Compound  Space group  System  Method  Remark  Result
Fe3ZnC  Pm-3m  (310) surface  ML-r²SCAN  -  surface energy γ 2.02 J/m²
LaPd2SnSb  P1  -  ML-r²SCAN  -  shear modulus μ 29.7 GPa
GaAlSeS  R3m  (0001) surface  ML-r2SCAN+rVV10  -  surface energy γ 0.12 J/m²
amorphous Ge86Co8Lu6 oxide  -  -  ML-r2SCAN with HSE06's shift  a learned potential made the glass; this method failed a lab check  estimated E_Tauc 4.59 eV
Ba0.5Sr0.5TiO3/NaNbO3 on KTaO3(001)  -  -  an ML model of a dielectric-dependent hybrid+SOC  this method failed a lab check  conduction band lineup (NaNbO3 measured from Ba0.5Sr0.5TiO3) -0.27 eV
Al(111)–SrMoO4(112) (scheelite type) interface  -  -  ML-r2SCAN+rVV10 with HSE06 band edges  -  Φ_Bn 0.62 eV
LuZrN2  Pmma  N migration by the vacancy mechanism, path: the easiest  ML-r2SCAN on a learned potential's paths  -  migration energy ΔE_m 3.08 eV
ScCrF6  I-4m2  (100) surface plane, from the bulk band edges  ML-HSE06  -  ionization potential (IP) 10.14 eV
KTaH2Br8  C2/m  -  ML-r2SCAN+rVV10  -  electron effective mass 1.95 m_0
LaAl0.25Sc0.75O3/CaZrO3 interface, strained to LaScO3 (001)  -  -  an ML model of a dielectric-dependent hybrid+SOC  this method failed a lab check  conduction band lineup (CaZrO3 measured from LaAl0.25Sc0.75O3) -0.66 eV
Y4BeCuC4  C2/m  -  ML-r2SCAN+rVV10  -  K_0 103 GPa
Ba2NF(10-14)/Si2N2O(110) junction  -  -  ML-r2SCAN+rVV10 with HSE06 band edges  -  valence band lineup (Ba2NF measured from Si2N2O) 2.35 eV
Bi2FeScO6  P21  -  ML-r2SCAN, quasi-harmonic to first order  -  average linear CTE at 300 K (r2SCAN) 7.9 ppm/K
amorphous Zn0.38Mg0.36Hf0.14In0.12O1.2  -  -  ML-r²SCAN  a learned potential made the glass  dielectric constant κ (static) 13.6
Li8Nd7Ge10  Cmmm  -  ML-r²SCAN  -  electrical resistivity at 300 K 67 micro-ohm cm
Sr2PdAlO6  I4/m  (100) surface plane  ML-r²SCAN  -  work function Φ 6.10 eV
amorphous Ge₀.₅₁Y₀.₂₈Si₀.₂₁Ox  -  -  ML-r²SCAN  a learned potential made the glass  dielectric constant κ (static) 9.4
SrBe8Cd2Te13  P-1  (11-1) surface, from the bulk band edges  ML-HSE06  -  ionization potential (IP) 5.44 eV
Ag3TaTe4  P-43m  -  ML-r2SCAN and r2SCAN+rVV10  -  static k value 7.1
Ge2Ir3Ru3S2  I-4m2  (001) surface plane  ML-RPBE  -  DFT-RPBE adsorption energy E_ads of H -0.20 eV
NiPu2ZrS5  Cmc21  (110) surface  ML-r²SCAN  -  work function Φ 4.28 eV
SrNb4O6(001) contact to AlSb(110)  -  -  ML-r2SCAN+rVV10 with HSE06 band edges  this method failed a lab check  Φ_Bn 0.91 eV
RbNi2F7O6  P-1  (100) surface, from the bulk band edges  ML-r²SCAN  -  ionization potential (IP) 7.40 eV
SeCuSi  P63/mmc  -  ML-r²SCAN  -  K_0 71 GPa